A fitted model's guesses for possibly hypothetical materials

Within ML-r2SCAN with HSE06 band edges, interstitial F in CaMgF4 (I41/a) (remark: further charges may be stable) is found to have a charge-state transition level (0/−1) referenced to the VBM of 2.37 eV.
In on Cd's site in CsLaCdS3 (Cmcm) (in the growth that favours it most) was studied in ML-r2SCAN+rVV10 with HSE06 band edges (remark: further charges may be stable), where its formation energy (E_F = E_g/2) equals -0.05 eV.
the NbIr/Si(110) contact, with interfacial Hf was studied in ML-r2SCAN meta-GGA, where its interfacial energy equals -0.11 J/m².
the W2B/AlSb(001) contact was studied in ML-r2SCAN meta-GGA, where its interfacial energy equals 1.87 J/m².